A machine-learned model estimated all of the following values to approximate the stated functional; they are not calculations or measurements. Some random noise has been added.

System: a vacancy of In next to Cl on O's site in bixbyite In2O3 (Ia-3); functional: ML-HSE06; binding energy (positive if they attract) (between neutral defects): 3.2 eV.
For reference, the ML-r2SCAN segregation energy (final minus initial energy as the dopant leaves the semiconductor interior for the best interface site) for an extra Co atom between lattice sites at the interface of Ge(111) with an overlayer of TaSi2 (remark: an idealized interface) is -2.47 eV.
The ML-HSE06 number for the association energy (neutral defects, positive means attraction) of Pt on Ge's site next to interstitial Ta in rutile GeO2 (P42/mnm) is about 3.5 eV.
The value we adopt for the ML-HSE06 pair binding energy (energy released on pairing) for neutral pair from neutral constituents of interstitial F next to interstitial O in C (Fd-3m) is about 3.6 eV.
The ML-r2SCAN best-site segregation energy for an interstitial B atom at the interface of Si(110) with an overlayer of Sn (white tin) (remark: an idealized interface) is -2.3 eV.
